## ScAg4Al6 (I-4m2)
ML-r²SCAN results
ρλ along the worst axis: 26.4 ×10⁻¹⁶ Ω m²

## Y2Pt3Sc (R-3m)
ML-r²SCAN results
ρλ along the worst axis: 19.3 ×10⁻¹⁶ Ω m²

## SrLa3BiTeAs3 (Immm)
ML-r2SCAN+rVV10 results
ρλ along the worst axis: 117 ×10⁻¹⁶ Ω m²

## Sr2Ni4Ga3Ge (P-4m2)
ML-r²SCAN results
ρλ along the worst axis: 31.2 ×10⁻¹⁶ Ω m²